We used a machine-learned model to estimate what the named method would give for every value below; these are not calculations or measurements. Some random noise has been added.

System: Sn(100) bonded to KCl(001) (rock salt structure) with 0.33 ML of Si in between (remark: this method failed a lab check: a work of adhesion's change between two substrates); functional: ML-r2SCAN+rVV10; relaxed separation energy per unit area: about 0.4 J/m2.
Here the relaxed separation work (lower of the values for leaving the impurity on the film or on the substrate) for the interface between Ir(111) and Ru-ended caesium chloride-type RuSi(111) containing 9.1 Cl atoms per square nanometre (remark: not checked against measurements) is given by ML-r2SCAN as about 0.6 J/m².
For the relaxed separation work (lower of the values for leaving the impurity on the film or on the substrate) for a layer of Li(110) on a substrate of wurtzite-type AlN(11-20) with 3.7 Cl atoms per square nanometre sandwiched between them (remark: not checked against measurements), the ML-r2SCAN value is 1.14 J/m².
This section concerns rock salt-type KCl(110) covered first with a sheet density of 5.8e14 C atoms per cm² and then with Pt(001) (remark: not checked against measurements), whose relaxed film-substrate work of separation in ML-r2SCAN is 0.08 J/m².
The work of adhesion (energy per area to part the interface into relaxed surfaces, leaving the impurity where the energy is lower) obtained with ML-r2SCAN for Rh(111) bonded to rutile-type IrO2(101) with 7.1e14 atoms/cm² of H in between (remark: not checked against measurements) is 1.64 J/m2.
Going by ML-r2SCAN+rVV10, the relaxed separation work for Pd(001) on HfO2(-111) (baddeleyite structure) with Si impurities at 1.3e15 cm⁻² between them (remark: this method failed a lab check: a work of adhesion's change between two substrates) should be 1.3 J/m².
The entry for Ba(110) in contact with MgSiN2(100) (β-NaFeO2 structure) across an interface containing F at an areal density of 7.3 nm^-2 (remark: this method failed its lab check) records the ML-r2SCAN+rVV10 relaxed work of adhesion as 1.44 J/m².
For the Ru(0001)/TiO2(110) (rutile structure) interface with a sheet density of 1.0e15 Mg atoms per cm² (remark: this method failed a lab check: a work of adhesion's change between two substrates), the relaxed work of adhesion at the ML-r2SCAN+rVV10 level of theory is about 2.83 J/m2.
As for the Pd(001)/MgO(110) (rock salt structure) junction incorporating a sheet density of 9.4e14 H atoms per cm² (remark: this method failed a lab check: a work of adhesion's change between two substrates), the relaxed work of adhesion with ML-r2SCAN+rVV10 comes out at 1.86 J/m2.
According to ML-r2SCAN+rVV10, the work of separation (relaxed separated slabs minus the joined interface, per unit area, with the impurity on its preferred side) for an interface holding Al at 0.17 monolayer coverage between NiAl(110) and TaN(11-20) (ε-TaN structure) (remark: this method has passed no lab check, and failed one on pairs that react) equals 1.50 J/m².
Estimated separation energy per unit area (after relaxation, impurity kept on the side that minimizes the energy) for an interface holding an amount of C equivalent to 0.40 ML between Ag(001) and IrO2(100) (rutile structure) (remark: this method has passed no lab check, and failed one on pairs that react) (ML-r2SCAN+rVV10): 0.4 J/m².
We consider Sb(0001) bonded to W2B(101) (CuAl2 structure) with a sheet density of 4.9e14 C atoms per cm² in between (remark: not checked against measurements), for which the ML-r2SCAN relaxed work of separation (cost per unit area of detaching the film, with the impurity on the more favourable face) is 0.9 J/m².
The ML-r2SCAN+rVV10 functional places the relaxed work of separation (cost per unit area of detaching the film, with the impurity on the more favourable face) for Rh(001)/monazite-type LaPO4(010) with H impurities at 7.0e14 cm⁻² between film and substrate (remark: this method failed a lab check: a work of adhesion's change between two substrates) at 0.6 J/m².
Checked the ML-r2SCAN relaxed interfacial work of separation for W(110) deposited over 3.6 atoms of Al per square nanometre on tugarinovite-type WO2(111) (remark: not checked against measurements) and got about 1.77 J/m2.
